formula	symmetry	theory	result
GeTe7Se8O32	P-1	ML-HSE06 hybrid DFT	electronic permittivity 4.08
Gd2Ti3Ir4O17	I41md	ML-r2SCAN meta-GGA	electronic permittivity by r2SCAN 9.9
AlCaS$_{3}$	P-31m	ML-r2SCAN meta-GGA	electronic permittivity 4.86
AgCdAsO$_{4}$	Pnma	ML-r2SCAN+U and PBEsol+U	electronic permittivity 4.12
Ti$_{2}$Sn$_{7}$Pt$_{7}$O$_{32}$	Pm	ML-r2SCAN meta-GGA	electronic permittivity by r2SCAN 6.00
Sr$_{2}$BiGaS$_{5}$	Cmc2$_{1}$	ML-HSE06 hybrid DFT	electronic permittivity 6.08
TaVO$_{5}$	Fmmm	ML-r2SCAN meta-GGA	electronic permittivity 4.63
CaMnBeP$_{2}$	P-3m1	ML-r2SCAN meta-GGA	electronic permittivity by r2SCAN 9.6